Y2CrZrO6 (yttrium chromium zirconium oxide) in I4/mmm, #139 / ML-r2SCAN+U shifted to the HSE06 gap / ideal PCE at 0.5 μm absorber thickness (direct transitions only): 4.1 %
Cs2YPuTe4 (cesium yttrium plutonium telluride) in P3m1, #156 / ML-r2SCAN+rVV10 shifted to the HSE06 gap / ideal PCE at 0.5 μm absorber thickness (direct transitions only): 17.2 %
Mg3SrTa2O9 (magnesium strontium tantalum oxide) in P-3m1, #164 / ML-r2SCAN shifted to the HSE06 gap / ideal PCE at 0.5 μm absorber thickness (direct transitions only): 0.1 %
TlGaAu2Se6 (thallium gallium gold selenide) in P3, #143 / ML-r2SCAN+rVV10 shifted to the HSE06 gap / ideal PCE at 0.5 μm absorber thickness (direct transitions only): 20.2 %
SrSc2TiS6 (strontium scandium titanium sulfide) in Pnma, #62 / ML-r2SCAN shifted to the HSE06 gap / ideal PCE at 0.5 μm absorber thickness (direct transitions only): 23.6 %
KRbAgBr3 (potassium rubidium silver bromide) in P21/m, #11 / ML-r2SCAN+rVV10 shifted to the HSE06 gap / ideal PCE at 0.5 μm absorber thickness (direct transitions only): 0.4 %
K3Cd2Br3Cl4 in Immm, #71 / ML-r2SCAN+rVV10 shifted to the HSE06 gap / ideal PCE at 0.5 μm absorber thickness (direct transitions only): 0.1 %
Ag3BiS3 (silver bismuth sulfide) in P21/c, #14 / ML-r2SCAN shifted to the HSE06 gap with spin–orbit coupling / ideal PCE at 0.5 μm absorber thickness (direct transitions only): 23.8 %